Values estimated by a neural network for materials that may not exist (not calculations).

Formula & Symmetry & Case & Theory & Remark & Result \\
\hline
interface between InMo and a-Al$_{2}$O$_{3}$ & - & - & ML-r²SCAN & a learned potential made the glass; this method failed a lab check & effective gate work function φ$_{m}$,eff 4.09 eV \\
In0.4375Ga0.5625As/Al0.0625Ga0.9375As0.5625Sb0.4375 on InSb(001) & - & - & ML-HSE06 with spin–orbit coupling & this method failed a lab check & valence band offset (In$_{0.4375}$Ga$_{0.5625}$As relative to Al$_{0.0625}$Ga$_{0.9375}$As$_{0.5625}$Sb$_{0.4375}$) -0.17 eV \\
Ru$_{3}$Ga$_{2}$Ta$_{8}$C$_{11}$ & Immm, No. 71 & - & ML-r²SCAN & without LO-TO splitting & highest phonon wavenumber at q = 0 (without LO–TO splitting) 759 cm⁻¹ \\
Ga$_{10}$Mg$_{3}$As$_{12}$ & P3m1, No. 156 & - & ML-r²SCAN & - & predicted band-gap energy 0.57 eV \\
Os$_{2}$LaSi$_{2}$ & Fddd, No. 70 & - & ML-r²SCAN & - & predicted band-gap energy 0.00 eV \\
Y6GaS4 & Cmcm & - & ML-r2SCAN+rVV10 & - & bulk modulus 87 GPa \\
C18H13BrO2S & Cmcm & - & ML-r2SCAN, quasi-harmonic to first order & - & average linear CTE at room temperature (r2SCAN) 22.4 10⁻⁶/K \\
a-SiO$_{2}$/a-HfO$_{2}$ interface with Nd–Sc oxide interlayer (cation ratio 75:25) & - & - & ML-r²SCAN & a learned potential made the glass; this method failed a lab check; the HfO2 is largely crystalline & Vth change -0.492 V \\
non-crystalline Pb$_{15.4}$Si$_{12.7}$Te$_{10.4}$O$_{61.5}$ & - & - & ML-r2SCAN+rVV10 & a learned potential made the glass & formation energy -1.88 eV per atom \\
TaB(111)–Sn(100) interface & - & - & ML-r2SCAN+rVV10 & this method failed a lab check & interfacial work of separation 2.26 J m-2 \\
HgBa$_{2}$GeTe$_{2}$S$_{2}$ & C2, No. 5 & - & ML-r2SCAN+rVV10 & - & κ$_{L}$ (avg., isotopically pure, 300 K, r2SCAN-BTE) 0.64 W/(m·K) \\
amorphous Si46Zr36B18 oxide & - & - & ML-r2SCAN+rVV10 & a learned potential made the glass & formation energy -3.11 eV per atom \\
non-crystalline HfCNH (atomic ratio Hf:C:N:H = 61:9:25:5, 2.424 g/cm3) & - & - & ML-r²SCAN & a learned potential made the glass & static k value 16.7 \\
GaAs/ZnSe$_{1-x}$Te$_{x}$ (x = 0.125) heterostructure on Si$_{0.3125}$Ge$_{0.6875}$(001) & - & - & ML-HSE06 with spin–orbit coupling & this method failed a lab check & conduction band offset (ZnSe$_{0.875}$Te$_{0.125}$ relative to GaAs) 0.10 eV \\
dipotassium tetrafluoroberyllate (K$_{2}$BeF$_{4}$) & Cmcm, No. 63 & - & ML-r²SCAN & - & ε(0) 5.88 \\
Ti$_{3}$SiB$_{5}$ & Cmcm, No. 63 & V$_{\mathrm{B}}$ migration, path: the easiest & ML-r2SCAN on a learned potential's paths & - & E$_{mig}$ 1.22 eV \\